the interface of β-In<sub>0.5</sub>Ga<sub>1.5</sub>O<sub>3</sub> with β-In<sub>0.25</sub>Ga<sub>1.75</sub>O<sub>3</sub> grown on β-In<sub>0.25</sub>Ga<sub>1.75</sub>O<sub>3</sub>(010) was studied in an ML model of a dielectric-dependent hybrid with spin–orbit coupling (remark: this method failed a lab check), where its VBO (β-In<sub>0.5</sub>Ga<sub>1.5</sub>O<sub>3</sub> − β-In<sub>0.25</sub>Ga<sub>1.75</sub>O<sub>3</sub>) equals 0.05 eV.
the interface of SrZr<sub>0.25</sub>Sn<sub>0.75</sub>O<sub>3</sub> with KTaO<sub>3</sub> grown on Sr<sub>0.5</sub>Pb<sub>0.5</sub>ZrO<sub>3</sub>(001) was studied in an ML model of a dielectric-dependent hybrid with spin–orbit coupling (remark: this method failed a lab check), where its VBO (SrZr<sub>0.25</sub>Sn<sub>0.75</sub>O<sub>3</sub> − KTaO<sub>3</sub>) equals -0.58 eV.
Within an ML model of a dielectric-dependent hybrid with spin–orbit coupling, the interface of SrSnO<sub>3</sub> with CaSnO<sub>3</sub> grown on KTaO<sub>3</sub>(001) (remark: this method failed a lab check) is found to have a VBO (SrSnO<sub>3</sub> − CaSnO<sub>3</sub>) of 0.06 eV.
the interface of β-Al<sub>0.5</sub>In<sub>0.25</sub>Ga<sub>1.25</sub>O<sub>3</sub> with β-Al<sub>1.25</sub>In<sub>0.5</sub>Ga<sub>0.25</sub>O<sub>3</sub> grown on β-Ga<sub>2</sub>O<sub>3</sub>(001) was studied in an ML model of a dielectric-dependent hybrid with spin–orbit coupling (remark: this method failed a lab check), where its VBO (β-Al<sub>0.5</sub>In<sub>0.25</sub>Ga<sub>1.25</sub>O<sub>3</sub> − β-Al<sub>1.25</sub>In<sub>0.5</sub>Ga<sub>0.25</sub>O<sub>3</sub>) equals 0.18 eV.
the interface of KTa<sub>0.75</sub>Sb<sub>0.25</sub>O<sub>3</sub> with NaTaO<sub>3</sub> grown on Ba<sub>0.5</sub>Sr<sub>0.5</sub>TiO<sub>3</sub>(001) was studied in an ML model of a dielectric-dependent hybrid with spin–orbit coupling (remark: this method failed a lab check), where its VBO (KTa<sub>0.75</sub>Sb<sub>0.25</sub>O<sub>3</sub> − NaTaO<sub>3</sub>) equals -0.19 eV.
Within an ML model of a dielectric-dependent hybrid with spin–orbit coupling, the interface of β-Al<sub>1.5</sub>In<sub>0.25</sub>Ga<sub>0.25</sub>O<sub>3</sub> with β-Al<sub>0.75</sub>In<sub>0.5</sub>Ga<sub>0.75</sub>O<sub>3</sub> grown on β-Al<sub>0.5</sub>Ga<sub>1.5</sub>O<sub>3</sub>(010) (remark: this method failed a lab check) is found to have a VBO (β-Al<sub>1.5</sub>In<sub>0.25</sub>Ga<sub>0.25</sub>O<sub>3</sub> − β-Al<sub>0.75</sub>In<sub>0.5</sub>Ga<sub>0.75</sub>O<sub>3</sub>) of -0.27 eV.
Within an ML model of a dielectric-dependent hybrid with spin–orbit coupling, the interface of LaIn<sub>0.5</sub>Y<sub>0.5</sub>O<sub>3</sub> with KNb<sub>0.5</sub>Sb<sub>0.5</sub>O<sub>3</sub> grown on SrZr<sub>0.75</sub>Hf<sub>0.25</sub>O<sub>3</sub>(001) (remark: this method failed a lab check) is found to have a VBO (LaIn<sub>0.5</sub>Y<sub>0.5</sub>O<sub>3</sub> − KNb<sub>0.5</sub>Sb<sub>0.5</sub>O<sub>3</sub>) of 0.04 eV.
the interface of K<sub>0.5</sub>Ag<sub>0.5</sub>NbO<sub>3</sub> with Sr<sub>0.5</sub>Pb<sub>0.5</sub>ZrO<sub>3</sub> grown on AgNbO<sub>3</sub>(001) was studied in an ML model of a dielectric-dependent hybrid with spin–orbit coupling (remark: this method failed a lab check), where its VBO (K<sub>0.5</sub>Ag<sub>0.5</sub>NbO<sub>3</sub> − Sr<sub>0.5</sub>Pb<sub>0.5</sub>ZrO<sub>3</sub>) equals -0.69 eV.
Within an ML model of a dielectric-dependent hybrid with spin–orbit coupling, the interface of NaTa<sub>0.75</sub>Nb<sub>0.25</sub>O<sub>3</sub> with Sr<sub>0.5</sub>Ca<sub>0.5</sub>SnO<sub>3</sub> grown on NaTa<sub>0.75</sub>Nb<sub>0.25</sub>O<sub>3</sub>(001) (remark: this method failed a lab check) is found to have a VBO (NaTa<sub>0.75</sub>Nb<sub>0.25</sub>O<sub>3</sub> − Sr<sub>0.5</sub>Ca<sub>0.5</sub>SnO<sub>3</sub>) of 0.41 eV.
Within an ML model of a dielectric-dependent hybrid with spin–orbit coupling, BaSnO3/PbHfO3 on BaZrO3(001) (remark: this method failed a lab check) is found to have a VBO (BaSnO<sub>3</sub> − PbHfO<sub>3</sub>) of -1.01 eV.
Within an ML model of a dielectric-dependent hybrid with spin–orbit coupling, K0.5Na0.5TaO3/Ba0.5Sr0.5GeO3 on SrHf0.5Sn0.5O3(001) (remark: this method failed a lab check) is found to have a VBO (K<sub>0.5</sub>Na<sub>0.5</sub>TaO<sub>3</sub> − Ba<sub>0.5</sub>Sr<sub>0.5</sub>GeO<sub>3</sub>) of -0.36 eV.
β-AlGaO3/β-Al0.5In0.25Ga1.25O3 on β-In0.25Ga1.75O3(010) was studied in an ML model of a dielectric-dependent hybrid with spin–orbit coupling (remark: this method failed a lab check), where its VBO (β-AlGaO<sub>3</sub> − β-Al<sub>0.5</sub>In<sub>0.25</sub>Ga<sub>1.25</sub>O<sub>3</sub>) equals -0.08 eV.
Within an ML model of a dielectric-dependent hybrid with spin–orbit coupling, the interface of KNbO<sub>3</sub> with CaZr<sub>0.75</sub>Sn<sub>0.25</sub>O<sub>3</sub> grown on CaHf<sub>0.25</sub>Ti<sub>0.75</sub>O<sub>3</sub>(001) (remark: this method failed a lab check) is found to have a VBO (KNbO<sub>3</sub> − CaZr<sub>0.75</sub>Sn<sub>0.25</sub>O<sub>3</sub>) of 0.39 eV.
Within an ML model of a dielectric-dependent hybrid with spin–orbit coupling, the interface of BiLuO<sub>3</sub> with K<sub>0.5</sub>Na<sub>0.5</sub>NbO<sub>3</sub> grown on Sr<sub>0.5</sub>Pb<sub>0.5</sub>Hf<sub>0.75</sub>Sn<sub>0.25</sub>O<sub>3</sub>(001) (remark: this method failed a lab check) is found to have a VBO (BiLuO<sub>3</sub> − K<sub>0.5</sub>Na<sub>0.5</sub>NbO<sub>3</sub>) of 0.63 eV.
Within an ML model of a dielectric-dependent hybrid with spin–orbit coupling, the interface of β-AlLuO<sub>3</sub> with β-Al<sub>0.5</sub>Ga<sub>1.5</sub>O<sub>3</sub> grown on β-Ga<sub>2</sub>O<sub>3</sub>(001) (remark: this method failed a lab check) is found to have a VBO (β-AlLuO<sub>3</sub> − β-Al<sub>0.5</sub>Ga<sub>1.5</sub>O<sub>3</sub>) of 0.13 eV.
Within an ML model of a dielectric-dependent hybrid with spin–orbit coupling, the interface of β-Al<sub>0.75</sub>In<sub>0.5</sub>Ga<sub>0.75</sub>O<sub>3</sub> with β-Al<sub>1.5</sub>In<sub>0.25</sub>Ga<sub>0.25</sub>O<sub>3</sub> grown on β-Al<sub>0.5</sub>In<sub>0.25</sub>Ga<sub>1.25</sub>O<sub>3</sub>(−201) (remark: this method failed a lab check) is found to have a VBO (β-Al<sub>0.75</sub>In<sub>0.5</sub>Ga<sub>0.75</sub>O<sub>3</sub> − β-Al<sub>1.5</sub>In<sub>0.25</sub>Ga<sub>0.25</sub>O<sub>3</sub>) of 0.50 eV.